{"compound": "ZrMo₂ on ZnO(0001)", "method": "ML-r²SCAN with HSE06 band edges", "remark": "this method failed a lab check", "φ_Bn [eV]": -0.29}
{"compound": "Zr₅Pb₃ on GaN(10-10)", "method": "ML-r²SCAN with HSE06 band edges", "remark": "this method failed a lab check", "φ_Bn [eV]": 0.63}
{"compound": "RuAl on ZnO(0001)", "method": "ML-r²SCAN with HSE06 band edges", "remark": "this method failed a lab check", "φ_Bn [eV]": -0.65}
{"compound": "YRh₅ on c-BN(110)", "method": "ML-r²SCAN with HSE06 band edges", "remark": "this method failed a lab check", "φ_Bn [eV]": 2.82}
{"compound": "Y₂Au on ZnO(0001)", "method": "ML-r²SCAN with HSE06 band edges", "remark": "this method failed a lab check", "φ_Bn [eV]": -0.20}
{"compound": "Hf₂Si on AlGaN₂(0001)", "method": "ML-r²SCAN with HSE06 band edges", "remark": "this method failed a lab check", "φ_Bn [eV]": 0.78}
{"compound": "TaNi2Ga on GaN(000-1)", "method": "ML-r²SCAN with HSE06 band edges", "remark": "this method failed a lab check", "φ_Bn [eV]": 0.97}
{"compound": "Ni₃Ge on Ge(001)", "method": "ML-r²SCAN with HSE06 band edges", "remark": "this method failed a lab check", "φ_Bn [eV]": 0.62}
{"compound": "HfC on In₂AsP(001)", "method": "ML-r²SCAN with HSE06 band edges", "remark": "this method failed a lab check", "φ_Bn [eV]": -0.19}
{"compound": "Ta₂Si on Ga₂AsSb(001)", "method": "ML-r²SCAN with HSE06 band edges", "remark": "this method failed a lab check", "φ_Bn [eV]": 0.13}
{"compound": "Hf₅Si₃ on H-terminated diamond(001)", "method": "ML-r²SCAN with HSE06 band edges", "remark": "this method failed a lab check", "φ_Bn [eV]": 4.82}
{"compound": "PdSn on F-terminated diamond(001)", "method": "ML-r²SCAN with HSE06 band edges", "remark": "this method failed a lab check", "φ_Bn [eV]": 1.39}
{"compound": "Ni₃Sn₄ on BAs(001)", "method": "ML-r²SCAN with HSE06 band edges", "remark": "this method failed a lab check", "φ_Bn [eV]": 1.40}
{"compound": "VNi₂Ga on CdTe(001)", "method": "ML-r²SCAN with HSE06 band edges", "remark": "this method failed a lab check", "φ_Bn [eV]": 0.33}
{"compound": "Mg₂Er on 6H-SiC(000-1)", "method": "ML-r²SCAN with HSE06 band edges", "remark": "this method failed a lab check; 4f levels left out", "φ_Bn [eV]": 1.29}
{"compound": "Yb₃Si₅ on c-BN(001)", "method": "ML-r²SCAN with HSE06 band edges", "remark": "this method failed a lab check", "φ_Bn [eV]": 3.29}